Machine-learning estimates, not calculations

| formula | functional | remark | work of separation [J/m²] |
|---|---|---|---|
| YGa2(10-11) on a Sn(110) substrate | estimated r2SCAN+rVV10 | - | 1.5 |
| Pb(001)–ZnGa2O4(001) interface | estimated r2SCAN+rVV10 | this method failed a lab check: a work of adhesion's change between two substrates | 0.7 |